# Machine-learning estimates for materials that may not exist (not calculations)

| Compound | Symmetry | Functional | Result |
|---|---|---|---|
| ZnAuCuIn | P4mm | ML-r2SCAN | reflectivity for light of wavelength 650 nm 75.5 % |
| ZrTiFe4P6O24 | P-1 | ML-r2SCAN+U shifted to the HSE06 gap | E_onset (direct absorption, α = 10/μm) 3.42 eV |